Machine-learning estimates, not calculations

{"formula": "4H-carborundum", "sg": "P6_3mc, no. 186", "case": "Lu_C-Mg_Si pair", "xc": "ML-estimated HSE06 hybrid DFT", "binding energy Eb ((Lu_C–Mg_Si)[−2] from Lu_C[0] + Mg_Si[−2], isolated defects minus complex) [eV]": 0.94}
{"formula": "HfZrO4", "sg": "Pc", "case": "vacancy of Hf next to interstitial O, an ordered alloy", "xc": "surrogate HSE06 hybrid DFT", "remark": "shallow levels aren't counted", "(0/−1) acceptor level above the valence band [eV]": 1.83}
{"formula": "beta-Si3N4", "sg": "P63/m", "case": "Ag on Si's site next to Lu on Si's site", "xc": "ML-estimated HSE06 hybrid DFT", "remark": "shallow levels aren't counted", "(−1/−2) double acceptor level above the valence band [eV]": 1.51}
{"formula": "h-BN", "sg": "P63/mmc", "case": "Hf on B's site next to Na on B's site", "xc": "ML-HSE06 hybrid DFT", "remark": "shallow levels aren't counted", "(−1/−2) double acceptor level above the valence band [eV]": 5.36}
{"formula": "beta-Ga2O3", "sg": "C2/m", "case": "Mo on Ga's site next to interstitial Li", "xc": "ML-HSE06 hybrid DFT", "binding energy Eb ((Mo_Ga–Li_i)[+4] from Mo_Ga[+3] + Li_i[+1], isolated defects minus complex) [eV]": -1.01}
{"formula": "indium monophosphide (InP)", "case": "Vac_P-mediated Cl_P diffusion, 1+ charge state", "xc": "surrogate r2SCAN meta-GGA", "migration barrier [eV]": 2.2}
{"formula": "germanium (Ge)", "case": "N_Ge-Cu_i pair", "xc": "ML-HSE06 hybrid DFT", "binding energy Eb ((N_Ge–Cu_i)[0] from N_Ge[−1] + Cu_i[+1], isolated defects minus complex) [eV]": 1.11}
{"formula": "zinc-blende Si0.5Ge0.5", "sg": "F-43m, no. 216", "case": "Sn_Ge-Na_i pair, compositionally ordered alloy", "xc": "estimated HSE06 hybrid DFT", "binding energy Eb (neutral pair from neutral constituents, isolated defects minus complex) [eV]": 0.11}
{"formula": "cubic Y2O3", "sg": "Ia-3", "case": "Zn on Y's site next to interstitial Y", "xc": "surrogate HSE06 hybrid DFT", "binding energy Eb ((Zn_Y–Y_i)[−2] from Zn_Y[−3] + Y_i[+1], isolated defects minus complex) [eV]": 2.69}
{"formula": "2H-moly disulfide", "case": "Re_Mo-Ta_Mo pair", "xc": "ML-estimated HSE06 hybrid DFT", "binding energy Eb (neutral pair from neutral constituents, isolated defects minus complex) [eV]": 1.37}
{"formula": "α-aluminum(III) oxide", "sg": "R-3c, no. 167", "case": "Fe_Al-Hf_Al pair", "xc": "estimated HSE06 hybrid DFT", "remark": "shallow levels aren't counted", "(+1/0) donor level above the valence band [eV]": 3.43}
{"formula": "hexagonal lanthanum sesquioxide", "sg": "P-3m1, no. 164", "case": "K_La-O_i pair", "xc": "ML-predicted HSE06 hybrid DFT", "binding energy Eb ((K_La–O_i)[0] from K_La[0] + O_i[0], isolated defects minus complex) [eV]": 1}